Estimated by a model fitted to DFT

At the ML-estimated r2SCAN meta-GGA level, Zr diffusing interstitially in SiC (No. 216) (3C, 1+ charge state) shows a migration barrier of 1.87 eV. According to surrogate HSE06 hybrid DFT, Mn diffusing interstitially in TiO2 (titanium oxide) (No. 141) (anatase, 2+ charge state) has a migration barrier of 0.84 eV.